Update: LiMn ML-estimated microhardness is 0.72 GPa.